Neural-network predictions for real and hypothetical materials (not calculations):

Cu<sub>3</sub>K<sub>2</sub>O<sub>2</sub>I [R-3m, no. 166]
functional: ML-r²SCAN
formation energy per atom: -0.97 eV atom⁻¹

Ag<sub>2</sub>Pt<sub>3</sub> [P6<sub>3</sub>/mmc, no. 194], neutral platinum vacancy (V<sub>Pt</sub>), Pt-rich
functional: ML-r²SCAN
E<sub>form</sub>: 0.76 eV

film of Ag (111) on Na<sub>2</sub>O (111)
functional: ML-r2SCAN+rVV10
remark: this method failed a lab check
separation work: 0.50 J m-2

cubic ZnS (110)/hexagonal Tm (0001)
functional: ML-r2SCAN+rVV10
remark: this method failed a lab check
ideal work of separation (W<sub>sep</sub>): 2.56 J m-2

SnBeAg<sub>2</sub>Se<sub>4</sub> [I-4, no. 82], selenium-site nitrogen (N<sub>Se</sub>)
functional: ML-r2SCAN+rVV10 with HSE06 band edges
remark: further charges may be stable
transition level ε(-/0) measured from the VBM: 0.17 eV

WP<sub>2</sub> on top of Si (111)
functional: ML-r2SCAN with HSE06 band edges
remark: this method failed a lab check
Schottky barrier to the conduction band: 0.50 eV

distorted antiperovskite Ca<sub>3</sub>AsN, nitrogen-site carbon (C<sub>N</sub>)
functional: an ML model of the study of a defect (r2SCAN+rVV10, against HSE06's band edges)
remark: further charges may be stable
defect formation energy at mid-gap under the most favorable growth conditions: 1.76 eV

Ta<sub>3</sub>Ra<sub>4</sub>LiO<sub>12</sub> [Im-3m, no. 229]
functional: ML-r²SCAN
formation energy per atom: -3.15 eV atom⁻¹